Estimates, from a fitted model

For each compound: ML-estimated formation enthalpy [eV/atom]; ML-estimated highest optical mode frequency [wavenumbers]; ML-estimated polycrystalline bulk modulus [GPa]; ML-estimated heat conductivity [W/(m K)]
In0.9Sb0.1Se (space group R3m) = -0.57 207 40.4 1.06
Ba6Pb23 = -0.41 109 34.4 10.3
CaTiFe11 = -0.03 354 122 14.9
La0.36Y0.64H3 = -0.62 1580 74 3.85
Ce3W2 = 0.03 208 57 3.76
YbH3 = -0.51 1538 56 5.2
Li2Cu2SeO6 = -1.35 905 66 2.96
Mg21Pt8 = -0.57 307 73 50
Rb2Nb2H2O5 = -2.13 1803 53 2.08
Gd4Zr3O12 = -3.85 755 157 2.01
Y6SO12 = -3.55 921 148 3.46
TbP3 = -0.90 446 77 3.25
NbSi1.79Cu0.21 = -0.54 445 178 18.6
W5Mo3 = -0.03 252 297 136
1T-CrSe2 = -0.62 276 42.4 6.2
H6C5O5Br2 = -0.44 3419 9.6 2.21
CuP0.98V0.02O5.5H4 = -1.47 3443 44.1 2.62
Na3Fe4Br2O12 = -1.25 819 57 2.31
LaPt6 = -0.55 218 192 23.3
Cr0.46Re0.54O2 = -1.92 771 229 10.7
YSbO4 = -2.70 762 158 5.6
ZrCl0.9I0.1O0.43 = -2.23 575 51 2.06
Cs3DySb4F18 = -2.84 578 17.2 0.58
Mn50Al23 = -0.20 353 139 17.8
Nd4Nb3VO16 = -3.34 849 136 2.43
Ce4C2Cl5 = -1.95 568 44.1 1.30
K3Ba3AlMg3F18 = -3.85 601 52 1.74
Gd2Rb2Mo4Bi2O19 = -2.31 906 67 1.52
NiAg4Ge2S7 = -0.33 419 56 0.309
Y3H9W2O15 = -2.13 2486 62 1.64
ZrTl2Te3S9 = -0.45 399 25.5 0.76
Sr7Co4P2O18 = -2.60 967 107 2.28